Surrogate-model predictions

## P-6m2 ZrTe(11-20) on Fddd TiSi2(010)
ML-r2SCAN+rVV10 results
work of separation (WoS): 1.9 J/m2

## Nb3Pt(100) (Pm-3n)/In(101) (I4/mmm)
ML-r2SCAN+rVV10 results
work of separation (WoS): 2.8 J/m2

## OsP2(101) (Pnnm)/PbZrO3(001) (Pbam)
ML-r2SCAN+rVV10 results
work of separation (WoS): 1.4 J/m2

## Fm-3m Al(111) on Pm-3m TmAu(111)
ML-r2SCAN+rVV10 results
work of separation (WoS): 2.4 J/m2

## TiAl(110) (P4/mmm)/Na(100) (Im-3m)
ML-r2SCAN+rVV10 results
work of separation (WoS): 0.9 J/m2

## LaGa2(0001) (P6/mmm)/MoC(11-20) (P-6m2)
ML-r2SCAN+rVV10 results
work of separation (WoS): 2.8 J/m2

## YIr2(110) (Fd-3m)/TiAlN2(001) (P4/mmm) [rock salt (100)]
ML-r2SCAN+rVV10 results
work of separation (WoS): 3.2 J/m2

## Bi(0001)/AlF3(10−10) interface
ML-r2SCAN+rVV10 results
remark: this method failed a lab check: a work of adhesion's change between two substrates
interfacial cleavage energy: 0.2 J/m2

## TaP(001) (I4_1md)/Pd7Se4(110) (P2_12_12)
ML-r2SCAN+rVV10 results
work of separation (WoS): 4.1 J/m2

## PtTe(0001) (R-3m)/SrO(100) (Fm-3m)
ML-r2SCAN+rVV10 results
remark: this method failed a lab check: work of separation
work of separation (WoS): 0.6 J/m2

## ErAs(100) (Fm-3m)/CsCl(100) (Pm-3m)
ML-r2SCAN+rVV10 results
remark: this method failed a lab check: work of separation
work of separation (WoS): 0.5 J/m2

## Sc2C(0001) (P-3m1)/FeNi3(111) (Pm-3m)
ML-r2SCAN+rVV10 results
work of separation (WoS): 4 J/m2